Approximate values from a learned model for materials that may not exist

Formula, Space group, Theory, Remark, Result
hexagonal Y25AlSnPd6Pt3, #174, ML-GGA-PBEsol, -, bulk modulus K 65 GPa
"non-crystalline Al–Si–O–N (28.4 at.% Al, 11.1 at.% Si, 52 at.% O and 8.5 at.% N)", -, ML-r²SCAN, a learned potential made the glass, formation energy per atom (ΔEf) -2.76 eV/atom